Estimates, from a fitted model

For each compound: ML-estimated photoemission threshold [eV]; ML-estimated band gap E_g [eV]; ML-estimated highest zone-centre phonon frequency [cm⁻¹]; ML-estimated melting point [kelvins]
Sr$_5$Ce$_2$W$_2$N$_{10}$ (strontium cerium tungsten nitride): 3.83 2.1 865 1897
Ba-Y-Bi compound Ba$_{3.23}$Y$_{0.77}$Bi$_3$: 3.21 0.27 150 1583
ZrS1.44Se0.56 (space group P-3m1): 6.67 1.5 329 1562
Yb$_3$CuAlSe$_6$ (ytterbium copper aluminum selenide): 5.07 1.5 325 1514
Ni0.1Cu0.9SbS2: 5.10 1.3 343 825
LaLiF$_4$ (lanthanum lithium fluoride): 9.62 9.5 447 1183
Zn$_{0.86}$Sn$_{1.14}$N$_2$ (zinc tin nitride): 5.84 1.4 689 1565
CH$_6$NGeCl$_3$: 7.31 4.3 2828 358
NaErSnCl$_6$ (sodium erbium tin chloride): 7.36 4.1 253 716
La$_4$N$_2$O$_3$: 3.81 2.2 573 1946
AsFSr$_2$: 3.61 1.7 245 1693
AlFeOs$_3$Si$_3$Te$_9$: 5.16 0.56 455 1236
CH$_6$NSiBr$_3$: 6.70 4.3 2990 402
BaAgP$_{0.8}$As$_{0.2}$: 3.69 1.0 228 1370
YHf$_2$Mg$_2$N$_5$ (yttrium hafnium magnesium nitride): 4.35 2.4 667 2515
NiAsS3: 6.21 1.3 435 932
silver hydride: 5.36 2.0 1050 696
Ag$_3$BiSe$_3$ (silver bismuth selenide): 5.29 1.2 195 825
V3ZnBi3O13: 7.58 2.4 931 1163
Co0.291Cu0.679S2: 5.46 0.9 447 1040
S$_3$Si$_2$: 6.62 3.2 644 936
CaSnS3: 6.76 1.8 344 1198
Nb$_2$SnH$_5$CBr$_3$: 5.72 1.9 2295 720